Estimated by a model fitted to DFT

We ran surrogate r2SCAN+rVV10 on P4/mmm MnIr(110) on Pbca ZnAs(001) (remark: this method failed a lab check: work of separation) and found that its work of separation is 2.5 J/m².
We ran surrogate r2SCAN+rVV10 on Li(110) on a MgB2(10-10) substrate and found that its work of separation is 2.9 J/m².
We ran surrogate r2SCAN+rVV10 on Au(111) on a RhF3(0001) substrate (remark: this method failed a lab check: work of separation) and found that its work of separation is 1.3 J/m².
When CdCl2(0001) on a RuSb2(010) substrate is calculated with surrogate r2SCAN+rVV10, the work of separation is 0.3 J/m².
We ran surrogate r2SCAN+rVV10 on Sr2NI(0001) on a CaMg2Sb2(0001) substrate and found that its work of separation is 0.2 J/m².
When HfMo2(111) on a MnGa(001) substrate is calculated with surrogate r2SCAN+rVV10, the work of separation is 4.5 J/m².
We ran surrogate r2SCAN+rVV10 on SiS2(010) on a ZnP2(001) substrate and found that its work of separation is 0.3 J/m².
We ran surrogate r2SCAN+rVV10 on In(001) on a Mo3B2(110) substrate and found that its work of separation is 3 J/m².
When P63/mmc Tc(0001) on R-3m Cs2O(0001) is calculated with surrogate r2SCAN+rVV10 (remark: this method failed a lab check: work of separation), the work of separation is 0.6 J/m².
We ran surrogate r2SCAN+rVV10 on a film of K(110) on NaTaO3(001) (orthorhombic perovskite type) (remark: this method failed a lab check: a work of adhesion's change between two substrates) and found that its work of separation is 0.8 J/m².
We ran surrogate r2SCAN+rVV10 on TbHg(110) on a Lu(10-10) substrate and found that its work of separation is 2.4 J/m².
We ran surrogate r2SCAN+rVV10 on HfC(100) on a NbAs2(20-1) substrate and found that its work of separation is 1.8 J/m².